Rough figures, taken from calculations and perturbed at random

formula, space group, case, theory, binding energy Eb (> 0 is attractive) for Fermi energy at mid-gap [eV]
monoclinic hafnium(IV) oxide, P2_1/c, N–Mg defect pair (N_O–Mg_Hf), approximate HSE, -0.5